Surrogate-model predictions

[surrogate HSE06 hybrid DFT] BN (F-43m), Ag on B's site next to Mg on B's site (remark: shallow levels aren't counted): (0/1+) thermodynamic transition level above the valence band edge = 0.33 eV
[ML-estimated HSE06 hybrid DFT] β-Si3N4 (P63/m), In on Si's site next to Sn on Si's site: association energy for In_Si^{0} + Sn_Si^{0} ⇌ (In_Si–Sn_Si)^{0} (energy released on pairing) = -0.02 eV
[ML-HSE06 hybrid DFT] 4H-SiC (P63mc), P on Si's site next to S on Si's site: association energy for P_Si^{1+} + S_Si^{0} + e⁻ ⇌ (P_Si–S_Si)^{0} (energy released on pairing) = 0.56 eV
[ML-estimated HSE06 hybrid DFT] monoclinic HfO2 (No. 14), O_i–Mo_Hf pair: association energy for Mo_Hf^{1-} + O_i^{2-} ⇌ (Mo_Hf–O_i)^{3-} (energy released on pairing) = -0.15 eV